Neither calculated nor measured, every value below is a machine-learned model's estimate of what the named method would find. Some random noise has been added.

This section concerns an interface holding an amount of N equivalent to 0.91 ML between Au(111) and corundum-structured Ga2O3(11-20) (remark: not checked against measurements), whose interfacial work of separation (both surfaces relaxed, impurity retained by the one that binds it more strongly) in ML-r²SCAN is 0.1 J m-2.
The short answer is that the ML-HSE06 binding energy (positive if they attract) (between neutral defects) for the Cu_{i}–Mo_{Sr} center in tetragonal O3SrTi is 2.1 eV.
Q: What is the ML-r²SCAN work of separation after relaxation for the In(101)/TaSi2(11-21) junction incorporating H at 2/3 monolayer coverage (remark: not checked against measurements)? A: 0.9 J m-2.
ML-HSE06 puts the binding energy (positive if they attract) (between neutral defects) for a lithium-for-zirconium substitution complexed with interstitial cobalt in ordered Hf0.5Zr0.5O2 (#7, alloy in an ordered configuration) at 6.33 eV.
Note that the ML-HSE06 Eb for neutral defects (positive means attraction) for the titanium vacancy adjacent to phosphorus substituting for oxygen (V(Ti)–P(O)) in anatase (titania) is 6.73 eV.
Applied to C on Sb's site next to N on Sb's site in zinc-blende GaSb (F-43m), ML-HSE06 gives the binding energy (energy released on pairing) for neutral defects as -0.1 eV.
According to ML-HSE06, the binding energy (positive if they attract) (between neutral defects) for a pair made of a substitutional Mn impurity and a Cl interstitial in diamond cubic silicon (Fd-3m) equals about 0.84 eV.
In ML-HSE06, the binding energy (neutral defects, positive means attraction) associated with interstitial oxygen neighboring a chromium substitutional in diamond (C) is about 3.06 eV.
For the Hf_i–Fe_i complex in Ge, the pairing energy for neutral pair from neutral constituents (energy cost of separating the pair) expected from ML-HSE06 is 1.7 eV.
At the ML-r²SCAN level, the segregation energy (energy change on moving the dopant from inside the semiconductor to its most stable interface site) for an extra Ag atom between lattice sites at the junction of a-Sc0.9Hf0.1O1.55 and Si(100) (remark: an idealized interface; a learned potential made the glass) is about -1.11 eV.
The short answer is that the ML-HSE06 binding energy (positive if they attract) (between neutral defects) for Al on Ge's site next to interstitial Au in diamond-cubic Ge (Fd-3m) is 0.39 eV.
Turning to silicon-site antimony complexed with silicon-site aluminum (Sb_Si–Al_Si) in zinc-blende SiGe (ordered alloy phase), the ML-HSE06 binding energy of the complex (positive = bound) for neutral defects amounts to 1.3 eV.
Entry for interstitial Cl neighboring substitutional Br (Cl_{i}–Br_{Si}) in Si: ML-HSE06 pairing energy (positive if bound) for neutral defects = about 2.96 eV.
